Estimates, from a fitted model

Columns: ML-estimated band gap [eV]; ML-estimated coefficient of thermal expansion [ppm/K]; ML-estimated enthalpy of formation [eV/atom]
Li4.66Cr0.34TeO6 2.9 20.3 -2.03
PrSmSe3 1.5 12.8 -2.15
CrBi2O6 1.7 10.8 -1.47
ClI3SbTeYb 1.4 21.1 -1.04
MoS0.25Se1.75 1.6 9.0 -0.80
Pb0.9Sr0.1S 0.9 20.3 -0.67
BaNa2SiSe4 3.3 21.9 -1.40
Zn2SbN2.97V0.03 1.7 6.1 -0.09
Fe0.8Cu0.2O 1.5 10.5 -1.43
Na3BaMnN3 0.9 20.7 -0.49
Na6SMo4O18 3.8 22.6 -2.08
NaSnSb 0.38 23.8 -0.29
NaFeP2Se6 1.4 17.3 -0.45
Li0.6Sn1.7Ge0.3As2 0.68 11.9 -0.23
NaTa3(LaO3)4 2.8 10.9 -3.37
Al0.29Ga0.71N 4.0 4.1 -1.00